Surrogate-model predictions

At the ML-estimated HSE06 level, Mg occupying one Ga site and the P vacancy side by side in zinc-blende GaP shows a binding energy with the Fermi level at mid-gap of 0.99 eV. According to surrogate HSE06, a complex of barium at a zirconium site and calcium substituting for zirconium in monoclinic ZrO2 has a binding energy (positive if they attract) (Fermi level at the host's own trapped hole's level) of 1.28 eV. At the ML-predicted HSE06 level, a complex of Li on the In sublattice and substitutional Zn on the In site at nearest-neighbour separation in bixbyite In2O3 shows a binding energy for E_F pinned at the conduction band's bottom of -0.7 eV. At the surrogate HSE06 level, the nearest-neighbour configuration of Ti occupying one Hf site and an interstitial K atom in HfO2 [Pca21] shows an energy released by the reaction Ti_Hf(+1) + K_i(+1) → Ti_Hf–K_i(+2) of 0.42 eV. According to ML-HSE06, the 1NN complex of the Mg_In substitutional defect with the P_In substitutional defect in InGaZnO4 [P2/m] (an ordered alloy) (remark: shallow levels aren't counted) has a +2/+1 thermodynamic level below the CBM of 2.93 eV. According to ML-estimated hybrid DFT (HSE06), a vanadium interstitial adjacent to substitutional boron on the silicon site in alpha-quartz silicon(IV) oxide [P3221] has an E_bind for neutral defects (> 0 is attractive) of 5.52 eV. According to surrogate r2SCAN, diffusing Sc interstitials, q = +1 in HfZrO4 [Pc] (ordered ferroelectric) has a migration barrier of 2.05 eV. At the ML-estimated HSE06 level, the nearest-neighbour pair of a vacancy left by a missing Si atom and one C atom in an interstitial position in silicon shows a reaction energy gain for v_Si(0) + C_i(0) → v_Si–C_i(0) of 3.23 eV. At the estimated HSE06 level, C on O's site next to Na on Zn's site in wurtzite ZnO shows a charge-conserving binding energy for C_O(0) + Na_Zn(-1) → C_O–Na_Zn(-1) of -0.24 eV. At the surrogate HSE06 level, a Cl atom at an interstitial site beside substitutional C on the O sublattice in rutile (TiO2) (remark: shallow levels aren't counted) shows a E_C − ε(0/-1) of 0.58 eV. At the estimated HSE06 level, the +1 state of interstitial Ti in Si3N4 [P63/m] (β-phase) shows a long-range migration barrier of 0.84 eV. According to ML-HSE06, the first-neighbour pair formed by the Li_i defect and substitutional Sb on the La site in hexagonal La2O3 has a binding energy at E_F = the conduction band's bottom of 0.76 eV.